Approximate values from a learned model for possibly hypothetical materials:

CsCuF3 (space group C2/c); ML-r2SCAN+U and HSE06; static ε_r 6.38
BaY2PtO5 (space group P-1, no. 2); ML-r2SCAN+U and HSE06; static ε_r 20.4
ErBiO3 (space group R3c); ML-r2SCAN meta-GGA; static ε_r 24.3
LaMoBO6 (space group P2_1, no. 4); ML-r2SCAN meta-GGA; static ε_r 11.5